# Approximate values from a learned model for materials that may not exist (not simulated directly)

Q: What does ML-HSE06+SOC give for a CdMgSe (Cd fraction 0.875)/GaAsSb (Sb fraction 0.875) heterostructure (substrate: GaP0.375Sb0.625(110)) (remark: this method failed a lab check)?
A: The electron barrier from the first layer into the second is 0.60 eV.

Q: What does ML-HSE06+SOC give for In0.3125Ga0.6875As/GaP on GaAs(001) (remark: this method failed a lab check)?
A: The electron barrier from the first layer into the second is 0.31 eV.

Q: What does ML-HSE06+SOC give for a Mg0.0625Cd0.125Zn0.8125O/InGaN (In fraction 0.1875) heterostructure (substrate: AlN(0001)) (remark: this method failed a lab check)?
A: The electron barrier from the first layer into the second is 0.05 eV.

Task: estimate the ML-HSE06+SOC result for In0.1875Ga0.8125As0.9375P0.0625/In0.5625Al0.4375P on GaAs(001) (remark: this method failed a lab check).
Answer: electron barrier from the first layer into the second 0.37 eV

Q: What does ML-HSE06+SOC give for In0.1875Al0.0625Ga0.75As0.4375P0.5625/In0.0625Al0.875Ga0.0625As on GaSb(110) (remark: this method failed a lab check)?
A: The electron barrier from the first layer into the second is 0.61 eV.

Q: What does ML-HSE06+SOC give for ZnS0.4375Te0.5625/AlAs0.6875P0.3125 on AlP(001) (remark: this method failed a lab check)?
A: The electron barrier from the first layer into the second is -0.43 eV.

Q: What does ML-HSE06+SOC give for an AlP/In0.3125Ga0.6875As0.25P0.75 heterostructure (substrate: GaAs(001)) (remark: this method failed a lab check)?
A: The electron barrier from the first layer into the second is 0.44 eV.

Q: What does ML-HSE06+SOC give for a CdTe/InAlSb (In fraction 0.5) heterostructure (substrate: In0.6875Al0.3125Sb(110)) (remark: this method failed a lab check)?
A: The electron barrier from the first layer into the second is 0.07 eV.

Task: estimate the ML-HSE06+SOC result for an Al0.625Ga0.375As0.125P0.875/In0.25Al0.125Ga0.625As0.875Sb0.125 heterostructure (substrate: In0.625Al0.375P(001)) (remark: this method failed a lab check).
Answer: electron barrier from the first layer into the second -0.03 eV

Task: estimate the ML-HSE06+SOC result for a CdSe/Al0.9375Ga0.0625As0.25Sb0.75 heterostructure (substrate: Zn0.75Mg0.25Te(110)) (remark: this method failed a lab check).
Answer: electron barrier from the first layer into the second 1.20 eV

Q: What does ML-HSE06+SOC give for an InGaAs (In fraction 0.0625)/In0.6875Ga0.3125As0.0625P0.9375 heterostructure (substrate: GaAs(001)) (remark: this method failed a lab check)?
A: The electron barrier from the first layer into the second is 0.04 eV.

Task: estimate the ML-HSE06+SOC result for an InAlSb (In fraction 0.375)/In0.0625Al0.25Ga0.6875As0.1875Sb0.8125 heterostructure (substrate: InP0.75Sb0.25(001)) (remark: this method failed a lab check).
Answer: electron barrier from the first layer into the second -0.33 eV

Q: What does ML-HSE06+SOC give for an In0.4375Al0.5625As0.0625P0.4375Sb0.5/In0.5Ga0.5As0.5625P0.4375 heterostructure (substrate: Si0.25Ge0.75(001)) (remark: this method failed a lab check)?
A: The electron barrier from the first layer into the second is -0.19 eV.

Task: estimate the ML-HSE06+SOC result for a ZnSeTe (Te fraction 0.875)/In0.25Ga0.75As0.1875Sb0.8125 heterostructure (substrate: InAs(110)) (remark: this method failed a lab check).
Answer: electron barrier from the first layer into the second -0.67 eV

Task: estimate the ML-HSE06+SOC result for In0.0625Ga0.9375As/In0.5Ga0.5P on InSb(001) (remark: this method failed a lab check).
Answer: electron barrier from the first layer into the second 0.39 eV

Q: What does ML-HSE06+SOC give for an AlAsSb (Sb fraction 0.3125)/CdMgS (Cd fraction 0.8125) heterostructure (substrate: InP(001)) (remark: this method failed a lab check)?
A: The electron barrier from the first layer into the second is -0.74 eV.